Rough figures, taken from calculations and perturbed at random.

For Sc in place of Ga or In at the interface of In0.5Ga0.5P on GaAs(001) (1.56×10¹⁴ per cm²), the approximate HSE06 shift of the VBO and CBO (In0.5Ga0.5P − GaAs) is about 0.02 eV.
For the BaWO4(001)/Au(111) interface (remark: this method failed a lab check: a work of adhesion's change between two substrates), the work of separation expected from approximate r²SCAN+rVV10 is about 0.24 J/m².
Entry for a missing strontium atom paired with the hydrogen interstitial in antiferrodistortive SrTiO3 (remark: sensitive to the host's soft mode; the perfect host can distort, which the reference lacks; the host may rearrange around v_Sr(0)): approximate HSE06 binding energy E_b for neutral pair from neutral constituents (> 0 is attractive) = about 3.43 eV.
With the approximate PBE0 functional, the binding energy E_b for P(Si)^{3-} + P(Si)^{3-} ⇌ (P(Si)–P(Si))^{6-} (> 0 is attractive) for phosphorus on the silicon site paired with phosphorus on the silicon site in hafnon (HfSiO4) (remark: some electrons of P_Si–P_Si(-6) may be the host's own; P_Si–P_Si(-6) may not be converged; the host may rearrange around P_Si–P_Si(-6); some electrons of P_Si(-3) may be the host's own) works out to -0.60 eV.
Approximate r²SCAN+rVV10 rigid work of separation for monolayer SnSe on In(001): 0.50 J/m².
In the approximate r²SCAN (VASP, unrelaxed) description of Sb-doped a-Ti0.50Si0.50/Si contact sample 7 (dopant on Si site 3, layer 1, coordination: 4 Ti + 2 Si), the impurity segregation energy from the bulk is -1.5 eV.
The predicted metastable (2+/3+) triple donor level above the valence band for germanium on the gallium site paired with sulfur on the oxygen site in monoclinic Ga2O3, using approximate r²SCAN, is about 0.7 eV.
